At the ML-HSE06, on the structure from r2SCAN+U level, NiPtO2 [I4122, no. 98] shows a clamped-ion dielectric permittivity ε(∞) of 7.00.